Estimates, from a fitted model

Columns: ML-estimated polycrystalline bulk modulus [GPa]; ML-estimated Debye temperature θ_D [K]; ML-estimated rigidity modulus [gigapascals]; ML-estimated volume per atom [Å³]; ML-estimated thermal conductivity [W/mK]
Ca0.97Er0.03F2.038, 80 500 42 13.6 7.4
Al2Ge3, 71 330 36 19.6 20.4
Ga1.97Si0.03O3, 190 560 80 10.5 10.2
Ti2GaO, 170 470 78 13.0 16.5
Zr0.3Cu0.7Br3.1, 11 130 7.0 29 0.81
NaAlSi3S8, 27 290 14 23 1.27
AlCa, 40 370 24 27 32.1
Ga4SiC4, 150 590 100 12.4 9.6
Mn0.04Co2.96B2O6 (Pnnm), 150 560 61 9.6 4.61
Fe3Nb0.4S0.6, 160 380 71 12.4 5.8
CrTe0.72Sb0.28, 53 210 27 21 4.53
Ir2N, 340 320 120 12.0 43.9
TiB4, 240 1200 200 8.2 55
Nb0.71Mo0.29, 200 320 54 17.2 63
CoNi2 (Cmce), 190 460 80 10.9 133
K0.1125Na0.6375CoO2, 80 400 38 11.4 5.3